# Predictions of a model fitted to DFT for possibly hypothetical materials (not calculations)

amorphous Si18.4Y12.1Ta4.2O65.3 | ML-DFT-r2SCAN (remark: a learned potential made the glass) | formation energy: -3.2 eV/atom
amorphous Al41La37Si22 oxide | ML-DFT-r2SCAN (remark: a learned potential made the glass) | formation energy: -3.3 eV/atom
amorphous Mg39Sr31As18Sc12 oxynitride with 31% N | ML-DFT-r2SCAN (remark: a learned potential made the glass) | formation energy: -2.3 eV/atom
amorphous CoS4 | ML-r2SCAN+D3 (remark: a learned potential made the glass) | formation energy: -0.3 eV/atom
amorphous Si17.3Sr11.6Ti6.8Sc1.9O62.5 | ML-DFT-r2SCAN (remark: a learned potential made the glass) | formation energy: -3.2 eV/atom
amorphous GaGeSbSe (atomic ratio Ga:Ge:Sb:Se = 8:28:33:31) | ML-r2SCAN+D3 (remark: a learned potential made the glass) | formation energy: -0.1 eV/atom
amorphous Si20.4Y15Ta3.1O43.1N18.5 | ML-DFT-r2SCAN (remark: a learned potential made the glass) | formation energy: -2.7 eV/atom
amorphous GaTeSe (atomic ratio Ga:Te:Se = 13:35:52) | ML-r2SCAN+D3 (remark: a learned potential made the glass) | formation energy: -0.1 eV/atom
amorphous GeSiAsS (atomic ratio Ge:Si:As:S = 19:9:23:49) | ML-r2SCAN+D3 (remark: a learned potential made the glass) | formation energy: -0.2 eV/atom
amorphous Ti63Si37 oxide | ML-DFT-r2SCAN (remark: a learned potential made the glass) | formation energy: -2.9 eV/atom
amorphous S86Y14 oxynitride with 26% N | ML-DFT-r2SCAN (remark: a learned potential made the glass) | formation energy: -1.9 eV/atom
amorphous Si79La15Nb6 oxide | ML-DFT-r2SCAN (remark: a learned potential made the glass) | formation energy: -3.0 eV/atom
amorphous Si16.5Al12.5La7.7O63.3 | ML-DFT-r2SCAN (remark: a learned potential made the glass) | formation energy: -3.2 eV/atom
amorphous Si21.6Ta7.4Ti4.7O56.3N9.9 | ML-DFT-r2SCAN (remark: a learned potential made the glass) | formation energy: -2.6 eV/atom
amorphous Si64La32Sr4 oxide | ML-DFT-r2SCAN (remark: a learned potential made the glass) | formation energy: -3.2 eV/atom
amorphous Si24.4Ta7.7O67.9 | ML-DFT-r2SCAN (remark: a learned potential made the glass) | formation energy: -2.9 eV/atom
amorphous Si15.7Y15.7Mg6.9O61.8 | ML-DFT-r2SCAN (remark: a learned potential made the glass) | formation energy: -3.3 eV/atom
amorphous Al30.3Si8.1O61.6 | ML-DFT-r2SCAN (remark: a learned potential made the glass) | formation energy: -3.1 eV/atom
amorphous Fe28Ga6Se66 | ML-r2SCAN+D3 (remark: a learned potential made the glass) | formation energy: -0.5 eV/atom
amorphous Si20.9Al10.6Y5.1O58.9N4.4 | ML-DFT-r2SCAN (remark: a learned potential made the glass) | formation energy: -2.9 eV/atom
amorphous GaSbS (atomic ratio Ga:Sb:S = 40:18:42) | ML-r2SCAN+D3 (remark: a learned potential made the glass) | formation energy: -0.5 eV/atom
amorphous Sr22.9Si12.5Sc4.2Ti2.1O58.3 | ML-DFT-r2SCAN (remark: a learned potential made the glass) | formation energy: -3.3 eV/atom
amorphous Si71Sr29 oxynitride with 17% N | ML-DFT-r2SCAN (remark: a learned potential made the glass) | formation energy: -2.7 eV/atom
amorphous Si30.8Y2.71Al0.34O66.16 | ML-DFT-r2SCAN (remark: a learned potential made the glass) | formation energy: -3.0 eV/atom